Machine-learning estimates:

With ML-HSE06+SOC, we obtain for In0.0625Al0.4375Ga0.5N/In0.1875Al0.1875Ga0.625N on AlN(0001) a predicted band gap of In<sub>0.0625</sub>Al<sub>0.4375</sub>Ga<sub>0.5</sub>N of 3.7 eV.

Calculations on the In<sub>0.0625</sub>Al<sub>0.9375</sub>As<sub>0.6875</sub>P<sub>0.3125</sub>/ZnSSe (Se content 81.25%) interface (substrate: GaAs(001)) with ML-HSE06+SOC yield a predicted band gap of In<sub>0.0625</sub>Al<sub>0.9375</sub>As<sub>0.6875</sub>P<sub>0.3125</sub> of 2.0 eV.

Calculations on the AlGaAs (Al content 37.5%)/Zn<sub>0.875</sub>Cd<sub>0.125</sub>S<sub>0.625</sub>Te<sub>0.375</sub> interface (substrate: GaAs(110)) with ML-HSE06+SOC yield a predicted band gap of Al<sub>0.375</sub>Ga<sub>0.625</sub>As of 1.8 eV.

With ML-HSE06+SOC, we obtain for In0.9375Ga0.0625As/InP on InAs0.75P0.25(110) a predicted band gap of In<sub>0.9375</sub>Ga<sub>0.0625</sub>As of 0.31 eV.